Machine-learning estimates, not calculations

ML-HSE06 gives Sb on Si's site next to interstitial N in beta-Si3N4 a complex binding energy for total charge +2 of -0.98 eV.